# Machine-learning estimates for materials that may not exist

Q: What does ML-RPBE give for the YPd<sub>6</sub>Sn<sub>4</sub>(0001) surface (P-6m2)?
A: The energy of hydrogen adsorption with the revised Perdew–Burke–Ernzerhof (RPBE) functional is -0.30 eV.

Task: estimate the ML-DFT (r2SCAN) result for CsReF6 (R-3m).
Answer: electron effective mass 17.4 m0

Task: estimate the ML-r2SCAN with HSE06 band edges result for an Al substitutional on Sn (Al<sub>Sn</sub>) in BaSnO<sub>3</sub> (Pm-3m) (remark: further charges may be stable).
Answer: (0/-1) thermodynamic transition level above the valence band edge 0.98 eV

Task: estimate the ML-r2SCAN+rVV10 result for PON<sub>3</sub>H<sub>6</sub> (P2<sub>1</sub>/c).
Answer: effective hole mass 4.7 m0

Q: What does ML-r2SCAN+rVV10 give for the interface between Pb (001) and ZnO (10−10) (remark: this method failed a lab check)?
A: The interfacial work of separation is 0.74 J m-2.

Task: estimate the ML-r2SCAN with HSE06 band edges result for a B substitutional on Si (B<sub>Si</sub>) in SiC (F-43m) (in the growth regime where the defect forms most readily) (remark: further charges may be stable).
Answer: energy of defect formation with the Fermi level at the gap centre 1.91 eV

Task: estimate the ML-r2SCAN+rVV10 result for the interface between TiAl (101) and Ni<sub>2</sub>B (112) (remark: this method failed a lab check).
Answer: interfacial work of separation 4.29 J m-2

Task: estimate the ML-hybrid DFT (HSE06) result for CaBr<sub>2</sub>·2H<sub>2</sub>O (C2/m).
Answer: electronic contribution to the dielectric constant 2.60

Q: What does ML-r2SCAN+U give for the NiAl<sub>4</sub>O<sub>7</sub>(100) surface (Ama2)?
A: The VBM depth below vacuum is 6.90 eV.

Task: estimate the ML model of a dielectric-dependent hybrid + SOC result for NaTa0.75Sb0.25O3/KTa0.75Sb0.25O3 on CaZrO3(001) (remark: this method failed a lab check).
Answer: CBM of KTa<sub>0.75</sub>Sb<sub>0.25</sub>O<sub>3</sub> relative to NaTa<sub>0.75</sub>Sb<sub>0.25</sub>O<sub>3</sub> -0.28 eV

Task: estimate the ML-r2SCAN with HSE06's shift result for amorphous germanium-tellurium-selenium (5 at.% Ge, 56 at.% Te and 39 at.% Se) (remark: a learned potential made the glass; this method failed a lab check).
Answer: estimated optical gap E<sub>opt</sub> from Tauc extrapolation 0.70 eV

Task: estimate the ML-HSE06 + SOC result for the GaAs<sub>1−x</sub>P<sub>x</sub> (x = 0.0625)/AlAs<sub>1−x</sub>P<sub>x</sub> (x = 0.125) heterojunction on a (110) GaAs substrate (remark: this method failed a lab check).
Answer: VBM of GaAs<sub>0.9375</sub>P<sub>0.0625</sub> relative to AlAs<sub>0.875</sub>P<sub>0.125</sub> 0.61 eV

Task: estimate the ML-HSE06 + SOC result for the GaAs<sub>1−x</sub>Sb<sub>x</sub> (x = 0.25)/AlAs<sub>1−x</sub>Sb<sub>x</sub> (x = 0.625) heterojunction on a (110) InP substrate (remark: this method failed a lab check).
Answer: CBM of AlAs<sub>0.375</sub>Sb<sub>0.625</sub> relative to GaAs<sub>0.75</sub>Sb<sub>0.25</sub> 0.56 eV

Q: What does ML-DFT (r2SCAN) give for mercury in platinum at 400 K?
A: The free energy change per solute atom on segregation from the bulk to grain boundaries is -0.38 eV.

Q: What does ML-DFT (r2SCAN) give for the Hf–Si antisite pair in HfSi<sub>7</sub>O<sub>16</sub> (P3<sub>1</sub>21) (charge: 0)?
A: The ΔE for site exchange of a nearby atom pair is 2.34 eV.

Task: estimate the ML-DFT (r2SCAN) result for amorphous Zr<sub>16.5</sub>La<sub>12.5</sub>Y<sub>7.7</sub>O<sub>63.3</sub> (remark: a learned potential made the glass).
Answer: total dielectric constant (electronic + ionic) 23.4

Q: What does ML-r2SCAN with hybrid band edges give for the 4H-SiC–Ta<sub>0.5</sub>La<sub>0.5</sub>O<sub>1.22</sub>N<sub>0.52</sub> interface (remark: a learned potential made the glass; this method failed a lab check)?
A: The CBM of Ta<sub>0.5</sub>La<sub>0.5</sub>O<sub>1.22</sub>N<sub>0.52</sub> relative to 4H-SiC is -0.03 eV.

Q: What does ML-DFT (r2SCAN) give for CaY<sub>2</sub>HfSe<sub>6</sub> (R-3m)?
A: The E<sub>f</sub> is -1.96 eV per atom.

Q: What does ML-DFT (r2SCAN) give for ZrNbWN<sub>5</sub> (P2<sub>1</sub>/c)?
A: The estimated electronic band gap is 1.55 eV.

Task: estimate the ML-DFT (r2SCAN) result for a Pt<sub>3</sub>Rh gate on SiO<sub>2</sub> (remark: a learned potential made the glass; this method failed a lab check).
Answer: metal gate effective work function 5.07 eV

Q: What does ML-r2SCAN with HSE06's shift give for amorphous Si54Ge46 oxynitride with 41% N (remark: a learned potential made the glass; this method failed a lab check)?
A: The estimated optical gap E<sub>opt</sub> from Tauc extrapolation is 4.14 eV.

Task: estimate the ML-r2SCAN+rVV10 result for Cs6Tl2YPo4F23 (C2/m).
Answer: E<sub>f</sub> -2.74 eV per atom

Q: What does ML-r2SCAN+rVV10 give for the FrCd<sub>2</sub>F<sub>5</sub>·2H<sub>2</sub>O(010) surface (Immm)?
A: The VBM depth below vacuum is 6.96 eV.

Task: estimate the ML-r2SCAN+rVV10 result for Na(110) on TiAl-ended Ti3AlC(111) (antiperovskite structure) (remark: this method failed a lab check).
Answer: interfacial work of separation 1.35 J m-2